Surrogate-model predictions for materials that may not exist.

With ML-r²SCAN with hybrid band edges, we obtain for a-B$_{0.8}$Ca$_{0.2}$O$_{1.4}$ on top of 1L MoS$_{2}$ (remark: a learned potential made the glass; this method failed a lab check) a conduction-edge offset (B$_{0.8}$Ca$_{0.2}$O$_{1.4}$ relative to MoS$_{2}$) of 3.40 eV.
Calculations on interstitial H in InSnI3 (space group R-3) with an ML model of the study of a defect (r²SCAN+rVV10, against HSE06's band edges) (remark: further charges may be stable) yield a ΔE$_{f}$ of the defect at midgap under optimal growth conditions for its formation of 1.14 eV.
Calculations on the (0001) surface plane of LiIr$_{2}$O$_{6}$ (lithium iridium oxide) (space group P321) with ML-DFT-r2SCAN yield a γ$_{surf}$ of 1.29 J/m2.
Calculations on RhSi on top of α-Ga$_{2}$O$_{3}$(0001) with ML-DFT-r2SCAN yield a γ$_{int}$ of 0.71 J/m2.
With ML-DFT-r2SCAN, we obtain for nickel containing dissolved molybdenum at 450 kelvin a ΔG$_{seg}$ (bulk → GB) of -0.28 eV.
With ML-r²SCAN+rVV10, we obtain for bilayer Nb2CuS4 (remark: this method failed a lab check) a work of separation of 0.404 J/m2.
Calculations on the Ca-Y-In compound Ca$_{3}$YIn$_{12}$ (space group Pm) with ML-DFT-r2SCAN yield a ħω_p of 4.98 eV.
Calculations on Rb$_{2}$CdH$_{4}$ (rubidium cadmium hydride) (space group Pnma) with ML-DFT-HSE06 yield an estimated energy band gap of 4.81 eV.
Calculations on ZnZr63 (space group Fmm2) with ML-DFT-r2SCAN yield an enthalpy of formation of 0.01 eV atom⁻¹.
Calculations on Ca-terminated orthorhombic perovskite-structured CaSnO$_{3}$(010) with a Nb(110) overlayer with ML-r²SCAN+rVV10 with HSE06 band edges yield an electron Schottky barrier of -0.04 eV.
With ML-r²SCAN with HSE06 band edges, we obtain for ScCo on top of GaN(10-10) (remark: this method failed a lab check) an electron Schottky barrier of 0.64 eV.
Calculations on glassy zinc indium gallium oxide (Zn$_{0.49}$In$_{0.27}$Ga$_{0.24}$O$_{1.255}$) with ML-r²SCAN+rVV10 (remark: a learned potential made the glass) yield a density ρ of 5.88 g cm⁻³.